Rough figures, taken from calculations and perturbed at random.

Question: For C on N's site next to C on N's site in BN (F-43m), what is the complex binding energy for C_N^× + C_N^• ⇌ (C_N–C_N)^• (> 0 is attractive) in approximate HSE06? Answer: about 0.97 eV.
For the complex binding energy for F_O^• + N_O^•• ⇌ (F_O–N_O)^••• (> 0 is attractive) for F on O's site next to N on O's site in cubic Sc2O3 (Ia-3), the approximate PBE0 value is -0.68 eV.
For the complex binding energy for Hf_Al^• + N_O′ ⇌ (Hf_Al–N_O)^× (> 0 is attractive) of a N–Hf defect pair (N_O–Hf_Al) in alpha-aluminium oxide, approximate HSE06 yields 1.08 eV.
With the approximate HSE06 functional, the complex binding energy for Ge_Al^• + N_i^• ⇌ (Ge_Al–N_i)^•• (> 0 is attractive) for a N–Ge defect pair (N_i–Ge_Al) in aluminium nitride (AlN) works out to about -0.8 eV.
For Ca on Al's site next to F on O's site in alpha-Al2O3 (R-3c), we find the approximate r2SCAN complex binding energy for Ca_Al′ + F_O^• ⇌ (Ca_Al–F_O)^× (> 0 is attractive) to be 0.61 eV.
Note on Ba on Hf's site next to N on O's site in monoclinic HfO2 (P21/c) (remark: Ba_Hf–N_O(+4) may not be converged; the host may rearrange around Ba_Hf–N_O(+4); the host may rearrange around Ba_Hf(0)): complex binding energy for Ba_Hf^× + N_O^•••• ⇌ (Ba_Hf–N_O)^•••• (> 0 is attractive) with approximate HSE06 is 2.2 eV.
Evaluating the complex binding energy for EF = Ev + Eg/2 (> 0 is attractive) for a Li–N defect pair (Li_i–N_O) in quartz (silicon(IV) oxide) (P3221) with approximate HSE06 gives 1.8 eV.
Method: approximate r2SCAN; property: complex binding energy for C_O^× + Mg_Hf′′ ⇌ (C_O–Mg_Hf)′′ (> 0 is attractive); structure: a Mg–C defect pair (Mg_Hf–C_O) in monoclinic ordered Hf0.5Zr0.5O2 (Pc, ordered mixed crystal); value: about 0.55 eV.
For a H–F defect pair (H_i–F_O) in cubic yttrium(III) oxide (Ia-3), approximate r2SCAN gives the complex binding energy for F_O^• + H_i′ ⇌ (F_O–H_i)^× (> 0 is attractive) as 0.40 eV.
Modelling a vacancy–W defect pair (Va_Hf–W_Hf) in monoclinic hafnium dioxide (P21/c) (remark: W_Hf–v_Hf(-4) may not be converged; W_Hf–v_Hf can rearrange into a lower defect; v_Hf(-4) may not be converged) with approximate PBE0, one finds that the complex binding energy for W_Hf^× + Va_Hf′′′′ ⇌ (W_Hf–Va_Hf)′′′′ (> 0 is attractive) is about 0.40 eV.
The approximate HSE06 value of the complex binding energy for Si_Hf′′ + Y_Hf′ ⇌ (Si_Hf–Y_Hf)′′′ (> 0 is attractive) for an Y–Si defect pair (Y_Hf–Si_Hf) in tetragonal hafnium(IV) silicate (HfSiO4) (I41/amd) is about -0.26 eV.
What does approximate HSE06 give for the complex binding energy for p-type limit, EF = Ev (> 0 is attractive) of an As–As defect pair (As_Ge–As_Ge) in rutile germanium oxide (P42/mnm)? -0.5 eV.
The entry for a Si–N defect pair (Si_Sc–N_O) in cubic scandium(III) oxide (Ia-3) records the approximate r2SCAN complex binding energy for N_O^•••• + Si_Sc^• ⇌ (N_O–Si_Sc)^••••• (> 0 is attractive) as 0.05 eV.
System: a Zn–C defect pair (Zn_Al–C_O) in α-aluminium oxide (remark: C_O–Zn_Al(+5) may not be converged; the host may rearrange around C_O–Zn_Al(+5); C_O(+6) may not be converged); functional: approximate PBE0; complex binding energy for C_O^•••••• + Zn_Al′ ⇌ (C_O–Zn_Al)^••••• (> 0 is attractive): about 3.50 eV.
For a vacancy–B defect pair (Va_Ga–B_Ga) in gallium mononitride (GaN) (remark: B_Ga–v_Ga can rearrange into a lower defect), the approximate HSE06 complex binding energy for B_Ga^× + Va_Ga′′′ ⇌ (B_Ga–Va_Ga)′′′ (> 0 is attractive) is about 0.44 eV.
Approximate HSE06 predicts the complex binding energy for Al_Zr′ + Cl_O^× ⇌ (Al_Zr–Cl_O)′ (> 0 is attractive) for a Cl–Al defect pair (Cl_O–Al_Zr) in baddeleyite (zirconium oxide) to be about 1.58 eV.
This section concerns a N–N defect pair (N_O–N_O) in theta-aluminium oxide, whose complex binding energy for N_O^• + N_O^•• ⇌ (N_O–N_O)^••• (> 0 is attractive) in approximate HSE06 is 2.28 eV.
Approximate HSE06 puts the complex binding energy for C_N′ + Ti_Al^• ⇌ (C_N–Ti_Al)^× (> 0 is attractive) for a Ti–C defect pair (Ti_Al–C_N) in aluminium nitride (AlN) at 1.31 eV.
